Surrogate-model predictions

At the surrogate r2SCAN+rVV10 level, nickel monoaluminide (110) deposited on platinum silicide (111) (remark: this method has passed no lab check, and failed one on pairs that react) shows a reversible work per unit area to separate the interface into two free surfaces of 2.8 J/m2.

At the surrogate r2SCAN+rVV10 level, titanium digermanide (001) deposited on ruthenium(10-11) shows a work per unit area to separate the interface into two free surfaces of 4.8 J/m2.

At the surrogate r2SCAN+rVV10 level, InGa3N4(010) [wurtzite (11-20)] deposited on magnesium selenide (100) shows a work per unit area to separate the interface into two free surfaces of 1.9 J/m2.

According to surrogate r2SCAN+rVV10, platinum manganese (101) deposited on TbHg(100) has a work per unit area to separate the interface into two free surfaces of 3.3 J/m2.

According to surrogate r2SCAN+rVV10, AlB2-type yttrium disilicide (11-20) deposited on sodium(110) has a work per unit area to separate the interface into two free surfaces of 0.9 J/m2.

At the surrogate r2SCAN+rVV10 level, zirconium disilicide (001) deposited on praseodymium oxysulfide (0001) (remark: this method failed a lab check: work of separation) shows a work per unit area to separate the interface into two free surfaces of 1.2 J/m2.

According to surrogate r2SCAN+rVV10, platinum(111) deposited on tungsten dioxide (111) (remark: this method has passed no lab check, and failed one on pairs that react) has a reversible work per unit area to separate the interface into two free surfaces of 2.3 J/m2.

According to surrogate r2SCAN+rVV10, zirconium(10-11) deposited on calcium zirconate (001) (remark: this method failed a lab check: work of separation) has a work per unit area to separate the interface into two free surfaces of 2.2 J/m2.

At the surrogate r2SCAN+rVV10 level, BaPd(010) deposited on dititanium oxide (10-10) shows a work per unit area to separate the interface into two free surfaces of 2 J/m2.

At the surrogate r2SCAN+rVV10 level, La10Si8O3(10-10) deposited on potassium selenide (111) (remark: this method failed a lab check: work of separation) shows a work per unit area to separate the interface into two free surfaces of 0.6 J/m2.

At the surrogate r2SCAN+rVV10 level, trititanium aluminide (10-10) deposited on gold(111) shows a work per unit area to separate the interface into two free surfaces of 3.7 J/m2.

At the surrogate r2SCAN+rVV10 level, Ti8C5(01-15) deposited on dihafnium sulfide (0001) shows a work per unit area to separate the interface into two free surfaces of 3.5 J/m2.

At the surrogate r2SCAN+rVV10 level, rubidium hexachloroplatinate (100) deposited on monoclinic bismuth vanadate (010) shows a work per unit area to separate the interface into two free surfaces of 0.2 J/m2.

According to surrogate r2SCAN+rVV10, F-43m ZnTe(110) on R-3m KYS2(10-14) has a work per unit area to separate the interface into two free surfaces of 0.4 J/m2.

According to surrogate r2SCAN+rVV10, hexagonal cobalt(10-10) deposited on protactinium oxytribromide (10-1) (remark: this method failed a lab check: work of separation) has a work per unit area to separate the interface into two free surfaces of 0.6 J/m2.

At the surrogate r2SCAN+rVV10 level, niobium monoxide (100) deposited on lithium hexafluorozirconate (10-10) (remark: this method failed a lab check: work of separation) shows a work per unit area to separate the interface into two free surfaces of 0.7 J/m2.